Estimated by a model fitted to DFT

| formula | space group | system | method | result |
|---|---|---|---|---|
| monoclinic HfO<sub>2</sub> | P2<sub>1</sub>/c, No. 14 | nearest-neighbor Li<sub>i</sub>–O<sub>i</sub> pair | ML-predicted HSE06 | association energy (neutral defects, energy cost of separating the pair) 3.19 eV |
| β-Ga<sub>2</sub>O<sub>3</sub> | C2/m, No. 12 | nearest-neighbor Lu<sub>Ga</sub>–Te<sub>O</sub> pair | estimated HSE06 | association energy (Lu<sub>Ga</sub>[0] + Te<sub>O</sub>[+2] ⇌ (Lu<sub>Ga</sub>–Te<sub>O</sub>)[+2], energy cost of separating the pair) 0.2 eV |